Surrogate-model predictions for materials that may not exist (not simulated directly):

MoC(10−10) (tungsten carbide type)–Co(0001) interface / ML-r2SCAN+rVV10 (remark: this method failed a lab check) / ideal work of separation 4.81 J m-2
orthorhombic CsScZnSe3 (Ima2, orthorhombic), at 300 K / ML-r2SCAN+rVV10 / isotopically pure κ_ph 1.49 W/mK